To the reader: each result here is what a machine-learned model estimates the named functional would give, not a calculation or measurement. Some random noise has been added.

At the estimated DFT-r2SCAN level, the energy of segregation (dopant at the optimal interface site minus dopant in the semiconductor) for an extra vanadium atom between lattice sites at the SiGe(100) face beneath a layer of Be (remark: an idealized interface) is -1.67 eV.
Applied to Mn in an interstitial position adjacent to a Ti substitutional on Mg in MgO (#225), estimated DFT-HSE06 gives the association energy (neutral defects, energy released on pairing) as 4.2 eV.
Method: estimated DFT-HSE06; property: binding energy E$_{b}$ for neutral pair from neutral constituents (energy released on pairing); structure: S on Se's site next to interstitial Cr in 2H-WSe2 (P63/mmc); value: about -0.41 eV.
Question: For the Ni-Ta pair (Ni_{i}–Ta_{In}) in bixbyite indium oxide (Ia-3), what is the binding energy E_b (neutral pair from neutral constituents, energy cost of separating the pair) in estimated DFT-HSE06? Answer: about -0.3 eV.
The estimated DFT-HSE06 data give the binding energy (neutral pair from neutral constituents, > 0 is attractive) for a cobalt substitutional next to a tungsten substitutional in diamond cubic Si (Fd3̄m) as 1.33 eV.
Question: For a layer of CuZn(110) on a substrate of MoB2(01-12) (rhombohedral MoB2 structure) with Mn at an areal density of 12.1 nm^-2 sandwiched between them (remark: not checked against measurements), what is the relaxed work of separation (cost per unit area of detaching the film, with the impurity on the more favourable face) in estimated DFT-r2SCAN? Answer: 3.5 J m-2.
